Neural-network predictions for materials that may not exist

At the ML-DFT-r2SCAN level, Ga$_{6}$Hf$_{3}$PbPt$_{4}$ (P$\bar{6}$m2) shows a bulk modulus B of 137 GPa.